# Output of a DFT surrogate for known or invented materials (not simulated directly)

non-crystalline Ge34Te66 (at.%); an ML model of a learned potential; density: 5.34 g/cc
non-crystalline TeO2–Al2O3–Y2O3 (87 mol% TeO2, 7.3 mol% Al2O3, 5.6 mol% Y2O3); an ML model of a learned potential; density: 4.56 g/cc
non-crystalline Al6Ga4Se90 (at.%); an ML model of a learned potential; density: 4.05 g/cc
non-crystalline Al14Sb6Te19Se61 (at.%); an ML model of a learned potential; density: 4.59 g/cc
non-crystalline Ge15Te80Se5 (at.%); an ML model of a learned potential; density: 5.40 g/cc
non-crystalline Ge33Sb26S41 (at.%); an ML model of a learned potential; density: 4.24 g/cc
non-crystalline SiO2–Y2O3–Ta2O5 (73.4 mol% SiO2, 19 mol% Y2O3, 7.6 mol% Ta2O5); an ML model of a learned potential; density: 3.82 g/cc
amorphous Ti55Be28Ge17 oxide; an ML model of a learned potential; density: 3.95 g/cc
amorphous Ba56Ga44 oxynitride with 5% N; an ML model of a learned potential; density: 4.73 g/cc
non-crystalline SiO2–Y2O3–Al2O3 (92.5 mol% SiO2, 4.3 mol% Y2O3, 3.2 mol% Al2O3); an ML model of a learned potential; density: 2.41 g/cc
non-crystalline SiO2–Ta2O5 (75 mol% SiO2, 25 mol% Ta2O5); an ML model of a learned potential; density: 4.07 g/cc
amorphous Al62S32Y6 oxynitride with 35% N; an ML model of a learned potential; density: 3.30 g/cc
non-crystalline Al2O3–SiO2–Ta2O5 (42.4 mol% Al2O3, 48.5 mol% SiO2, 9.1 mol% Ta2O5); an ML model of a learned potential; density: 3.31 g/cc
non-crystalline SiO2–Sc2O3–Y2O3 (78 mol% SiO2, 15.2 mol% Sc2O3, 6.7 mol% Y2O3); an ML model of a learned potential; density: 2.87 g/cc
amorphous As34Ga23Si5Se38; an ML model of a learned potential; density: 4.47 g/cc
non-crystalline Ge47Te53 (at.%); an ML model of a learned potential; density: 5.46 g/cc
non-crystalline Si0.9Sr0.1O1.01N0.59; an ML model of a learned potential; density: 2.81 g/cc
non-crystalline Al2O3–Sc2O3–TiO2–SiO2 (58.2 mol% Al2O3, 23.6 mol% Sc2O3, 10.9 mol% TiO2, 7.3 mol% SiO2); an ML model of a learned potential; density: 3.18 g/cc
non-crystalline Si16As36Se48 (at.%); an ML model of a learned potential; density: 3.70 g/cc
non-crystalline As42Sb12Se46 (at.%); an ML model of a learned potential; density: 4.55 g/cc
non-crystalline Ge8Sb10Te5Se77 (at.%); an ML model of a learned potential; density: 4.48 g/cc
amorphous As41Sr38Ta21 oxynitride with 32% N; an ML model of a learned potential; density: 5.15 g/cc
non-crystalline Si6Sb84Se10 (at.%); an ML model of a learned potential; density: 5.65 g/cc
non-crystalline MgO–TeO2–TiO2 (46 mol% MgO, 36 mol% TeO2, 18 mol% TiO2); an ML model of a learned potential; density: 4.21 g/cc